Surrogate-model predictions

Q: What does ML-HSE06 give for C on O's site next to interstitial O in α-quartz SiO2 (P3221)?
A: The energy lowering upon pairing, C_O(-2) + O_i(-2) → C_O–O_i(-4) is -2.24 eV.

Task: estimate the ML-estimated HSE06 result for mobile interstitial Zr in the +4 charge state in zinc-blende ZnSe.
Answer: migration barrier 1.85 eV

Q: What does surrogate r2SCAN give for Ge_int(+2) in bixbyite In2O3?
A: The migration barrier is 1.29 eV.

Q: What does surrogate r2SCAN give for P(i) with charge +5 in GaN (P63mc) (wurtzite)?
A: The migration enthalpy is 2.42 eV.

Q: What does ML-predicted HSE06 give for Se at a site normally held by O and interstitial F side by side in bixbyite Sc2O3 (remark: shallow levels aren't counted)?
A: The +1/-1 thermodynamic level (from VBM) is 2.36 eV.

Q: What does estimated HSE06 give for the La_Al-Be_i complex in α-Al2O3 (R-3c)?
A: The binding energy of the complex formed via La_Al(0) + Be_i(0) + 2 e⁻ → La_Al–Be_i(-2) is 0.43 eV.

Task: estimate the surrogate HSE06 result for lutetium replacing a hafnium atom paired with molybdenum replacing a hafnium atom in monoclinic HfO2 (remark: shallow levels aren't counted).
Answer: location of ε(0/-1) above the valence band edge 3.48 eV

Q: What does surrogate HSE06 give for the +3 state of In(i) in SnO (tetragonal)?
A: The migration energy is 0.75 eV.

Task: estimate the estimated HSE06 result for a nearest-neighbor pair of phosphorus replacing a silicon atom and gold in place of one silicon atom in SiGe, ordered as zinc blende (the real alloy is random).
Answer: binding energy for all-neutral constituents 1.13 eV

Task: estimate the ML-predicted HSE06 result for the 1NN complex of La at a site normally held by W with substitutional Ta on the W site in tungstenite (WS2) (P63/mmc) (remark: shallow levels aren't counted).
Answer: energy of the -1/-2 transition below the conduction band bottom 0.61 eV

Q: What does ML-HSE06 give for B substituting for Hf beside an Al_Zr substitution in Hf0.5Zr0.5O2 in hafnia's polar orthorhombic form, with Hf and Zr in alternate (001) planes (remark: shallow levels aren't counted)?
A: The 0/-2 thermodynamic level (from VBM) is 1.5 eV.

Q: What does surrogate HSE06 give for an interstitial Li atom as a nearest neighbour of Ca at a site normally held by Si in β-Si3N4 (remark: shallow levels aren't counted)?
A: The location of ε(0/-1) above the valence band edge is 1.24 eV.